Surrogate-model predictions

Task: estimate the ML-estimated HSE06 result for a H atom at an interstitial site beside Be in place of one Ga atom in wurtzite GaN (P63mc).
Answer: binding energy (positive if they attract) (Be_Ga(-1) + H_i(+1) → Be_Ga–H_i(0)) 1.64 eV

Task: estimate the ML-predicted HSE06 result for one F atom in an interstitial position adjacent to the F interstitial in 3C-SiC (F-43m).
Answer: binding energy when E_F lies at the valence band's top 1.16 eV

Task: estimate the surrogate HSE06 result for the Mo_Hf-F_i complex in baddeleyite-type HfO2.
Answer: fixed-charge binding energy (q = 0) 0.37 eV

Q: What does surrogate HSE06 give for a single Si atom replacing Al as a nearest neighbour of Si at a site normally held by Al in α-Al2O3?
A: The binding energy for E_F pinned at the conduction band's bottom is 0.21 eV.

Task: estimate the ML-DFT-HSE06 result for vanadium (V, which isn't a vacancy) on Si's site next to interstitial C in diamond cubic Si (Fd-3m).
Answer: binding energy Eb for p-type limit, EF = Ev (positive if bound) 0.7 eV

Q: What does ML-HSE06 give for Mn on Ga's site next to interstitial Na in zinc-blende GaAs?
A: The binding energy (attraction positive) for Mn_Ga(-1) + Na_i(+1) → Mn_Ga–Na_i(0) is 0.47 eV.